## SrZrO3/PbSn0.75Zr0.25O3 heterojunction on a (001) Sr0.5Ca0.5SnO3 substrate
an ML model of a dielectric-dependent hybrid + SOC results
remark: this method failed a lab check
conduction-band offset (second layer minus the first layer): -1.40 eV

## W2C(111)–Re(0001) interface
ML-r²SCAN+rVV10 results
remark: this method failed a lab check
separation work: 4.38 J/m2

## monoclinic Mg2CdTeSe2 (space group #12)
ML-r2SCAN results
isotopically pure average lattice thermal conductivity at room temperature (r2SCAN, BTE): 2.40 W m⁻¹ K⁻¹

## orthorhombic magnesium copper arsenide MgCuAs (space group #62)
ML-r²SCAN, quasi-harmonic to first order results
average linear CTE at room temperature (r2SCAN): 19.3 10⁻⁶/K

## tetragonal CaY9In7Ru intermetallic (space group #128)
ML-r2SCAN results
G: 30.4 GPa

## two-layer LaAgAs2Se6
ML-r²SCAN+rVV10 results
remark: this method failed a lab check
work of adhesion (W_ad): 0.294 J/m2

## monoclinic FeNi8Pt2 intermetallic (space group #12), Pt vacancy migration, path: the easiest
ML-r²SCAN on a learned potential's paths results
E_mig: 1.74 eV

## trigonal beryllium nitride Be3N (space group #164), (10-12) face
ML-r2SCAN results
work function Φ: 3.57 eV